ML estimates for materials that may not exist:

Calculations on C3H3AgN2O3S (space group P2_1/c, No. 14) with ML-r2SCAN+rVV10 yield a hole mass of 5.8 m_e. Calculations on MoRb2I4O14 (space group C2/c, No. 15) with ML-r2SCAN meta-GGA yield a hole mass of 5.5 m_e. Calculations on InCuBr6 (space group P-1) with ML-r2SCAN+rVV10 yield a hole mass of 2.43 m_e. Calculations on USi3Pt2SeO14 (space group P-1, No. 2) with ML-r2SCAN meta-GGA yield a hole mass of 5.2 m_e. With ML-r2SCAN meta-GGA, we obtain for Cu2BiTmSr2O7 (space group Ima2, No. 46) a hole mass of 0.50 m_e. With ML-r2SCAN+rVV10, we obtain for AlY3Te6 (space group Cmc2_1, No. 36) a hole mass of 0.53 m_e. Calculations on HgUCa3Na4Se8S (space group C2/c, No. 15) with ML-r2SCAN+rVV10 yield a hole mass of 2.24 m_e. With ML-r2SCAN+rVV10, we obtain for ErPr7RbCs7Se16 (space group R-3m, No. 166) a hole mass of 0.91 m_e.